LuI3O9 [R-3]; ML-r²SCAN and r²SCAN+rVV10; electronic contribution to the dielectric constant 3.74
MgAlSbTe [R3m]; ML-r2SCAN; clamped-ion permittivity ε∞ computed with the r2SCAN functional 7.44
MnS [Fm-3m]; ML-HSE06; electronic contribution to the dielectric constant 6.93
Cd4Mg3SrB6O17 [F222]; ML-HSE06; electronic contribution to the dielectric constant 3.12
SrP2PtO5 [P4/mbm]; ML-r2SCAN; clamped-ion permittivity ε∞ computed with the r2SCAN functional 3.43
Cs2Al2N2O7 [Imm2]; ML-HSE06; electronic contribution to the dielectric constant 2.31
strontium magnesium cobalt fluoride SrMgCoF6 [P-31c]; ML-HSE06; electronic contribution to the dielectric constant 2.03
cesium mercury bromide CsHg5Br11 [P4/n]; ML-r²SCAN and r²SCAN+rVV10; electronic contribution to the dielectric constant 4.28
cadmium aluminum rubidium fluoride CdAlRbF6 [P-31c]; ML-r²SCAN+U and HSE06; electronic contribution to the dielectric constant 1.95
MgTiTeO6 [P-31c]; ML-HSE06; electronic contribution to the dielectric constant 3.88
zinc beryllium telluride ZnBeTe2 [Pmc2_1]; ML-r²SCAN and r²SCAN+rVV10; electronic contribution to the dielectric constant 7.31
BiNdCaBaO6 [P-1]; ML-HSE06; electronic contribution to the dielectric constant 4.06
bismuth indium selenide Bi3In5Se12 [Ia-3d]; ML-HSE06+D3; electronic contribution to the dielectric constant 10.5
BaO2F2 [P-1]; ML-HSE06; electronic contribution to the dielectric constant 2.30
Ac4Si2Te2SO7 [P2_1/c]; ML-HSE06; electronic contribution to the dielectric constant 4.82
Cs3CdCl5 [P43212]; ML-r²SCAN and r²SCAN+rVV10; electronic contribution to the dielectric constant 2.63
Nb2CsPS10 [Pc]; ML-r²SCAN and r²SCAN+rVV10; electronic contribution to the dielectric constant 5.16
LaIn3O6 [R3]; ML-r²SCANh; electronic contribution to the dielectric constant 4.18
Mn2SiO5 [I4_1/a]; ML-r2SCAN; clamped-ion permittivity ε∞ computed with the r2SCAN functional 5.01
PbBVO5 [P3_121]; ML-r²SCANh; electronic contribution to the dielectric constant 4.11
gadolinium tin oxide Gd2SnO5 [C2/c]; ML-HSE06, on the structure from r²SCAN+U; electronic contribution to the dielectric constant 3.83
RbGeBr2F [P2_1/m]; ML-HSE06; electronic contribution to the dielectric constant 3.16
Mg4Si3IrO12 [P4/m]; ML-r²SCAN+U and HSE06; electronic contribution to the dielectric constant 3.25
potassium copper molybdenum sulfide KCuMoS4 [I-4]; ML-r2SCAN; electronic contribution to the dielectric constant 5.75
magnesium nickel oxide Mg3NiO4 [P4/mmm]; ML-HSE06; electronic contribution to the dielectric constant 3.49
magnesium tantalum nitride MgTa2N4 [P2_1]; ML-HSE06; electronic contribution to the dielectric constant 8.02
AlIn2Zn2As3S2 [C2]; ML-r2SCAN; clamped-ion permittivity ε∞ computed with the r2SCAN functional 8.3
niobium cobalt iridium oxide NbCoIrO6 [P4_122]; ML-HSE06; electronic contribution to the dielectric constant 9.3
Gd5Si3O12N [P6_3/m]; ML-HSE06; electronic contribution to the dielectric constant 3.66
yttrium titanium gallium oxide YTi6Ga3O18 [Pmc2_1]; ML-r2SCAN; electronic contribution to the dielectric constant 5.38
HgAl2O4 [C2]; ML-r²SCAN and r²SCAN+rVV10; electronic contribution to the dielectric constant 3.52
CdVO2(SbO4) [P21/c]; ML-r2SCAN; clamped-ion permittivity ε∞ computed with the r2SCAN functional 4.78